{"compound": "MgMnSeS", "space_group": "R3m", "method": "ML-r2SCAN", "predicted direct gap Eg^dir [eV]": 2.6}
{"compound": "SrAg6Al6", "space_group": "Immm", "method": "ML-r2SCAN", "ρλ figure of merit along the worst transport axis [×10⁻¹⁶ Ω m²]": 21}
{"compound": "Ca2Ag4SnBi3 intermetallic", "space_group": "No. 115", "method": "ML-r2SCAN+rVV10", "minimum plasma energy ħω_p [eV]": 1.5}
{"compound": "barium gold fluoride Ba2AuF6", "space_group": "No. 64", "method": "ML-r2SCAN", "electron effective mass along the c axis [m0]": 10}
{"compound": "Sr2FeGaO5", "space_group": "Cmc21", "system": "at 300 K", "method": "ML-r2SCAN", "κL along c [W m⁻¹ K⁻¹]": 2.3}
{"compound": "rhodium magnesium carbide Rh3MgC", "space_group": "No. 166", "method": "ML-r2SCAN", "reflectance at 650 nm [%]": 60}
{"compound": "NbSn4Ni5 intermetallic", "space_group": "No. 174", "method": "ML-r2SCAN", "imaginary dielectric function ε2 (interband only) at 0.75 eV": 52}
{"compound": "RbSc(SeO3)2(10-11) slab", "space_group": "No. 148", "method": "ML-r2SCAN", "predicted surface gap [eV]": 4.3}